At the ML-HSE06 level, In2SnS in I-42d, No. 122 shows an estimated energy band gap of 0.27 eV.
According to ML-HSE06, LiCaAlN2 in P21/c, No. 14 has an estimated energy band gap of 4.01 eV.
According to ML-HSE06, Ba2Co4In3Sb in P-4m2, No. 115 has an estimated energy band gap of 0.00 eV.
At the ML-HSE06 level, PtRuO4 in I41md, No. 109 shows an estimated energy band gap of 1.29 eV.
At the ML-HSE06 level, Ca6Cd3SnGe3 in P1, No. 1 shows an estimated energy band gap of 0.00 eV.
According to ML-HSE06, Ni2TePtSe4S2 in P23 has an estimated energy band gap of 1.15 eV.
At the ML-HSE06 level, CdBe4Te4Se in P42/mcm, No. 132 shows an estimated energy band gap of 2.55 eV.
At the ML-HSE06 level, K2Ni3F8 in P21/c shows an estimated energy band gap of 6.02 eV.